Surrogate-model predictions

| Compound | Functional | Remark | Work of separation [J/m²] |
|---|---|---|---|
| Sb(0001) on WB(112) (α-MoB structure) | ML-predicted r2SCAN+rVV10 | this method has passed no lab check, and failed one on pairs that react | 1.22 |
| Pm-3m Ti3InN(110) on I4/mmm In(101) | ML-predicted r2SCAN+rVV10 | - | 2.79 |
| Sc2C (01-11) (P-3m1) deposited on SrMoO4 (101) (I41/a) | ML-predicted r2SCAN+rVV10 | this method failed a lab check: work of separation | 1.48 |
| AgCuS (010) (Cmcm) deposited on Li2S (110) (Fm-3m) | ML-predicted r2SCAN+rVV10 | - | 0.64 |
| Pbca PdSe2(001) on C2221 BaNb2O6(001) | ML-predicted r2SCAN+rVV10 | - | 0.33 |
| Mo3B2 (100) (P4/mbm) deposited on SrS (100) (Fm-3m) | ML-predicted r2SCAN+rVV10 | this method failed a lab check: work of separation | 1.62 |
| F-43m CdTe(110) on R3m BaTiO3(11-20) | ML-predicted r2SCAN+rVV10 | - | 0.46 |
| I41/amd NbBO4(110) on R-3m B6O(10-11) | ML-predicted r2SCAN+rVV10 | - | 3.33 |
| Sr (0001) (P63/mmc) deposited on PdCu3 (100) (Pm-3m) | ML-predicted r2SCAN+rVV10 | - | 2.33 |
| Pnma Ni2Ge(001) on Cmcm Pd3S(001) | ML-predicted r2SCAN+rVV10 | - | 2.91 |
| CuAu3 (111) (Pm-3m) deposited on Ag (111) (Fm-3m) | ML-predicted r2SCAN+rVV10 | - | 2.55 |
| TaO2 (110) (P42/mnm) deposited on XeF3 (10-1) (P21/c) | ML-predicted r2SCAN+rVV10 | this method failed a lab check: work of separation | 2.89 |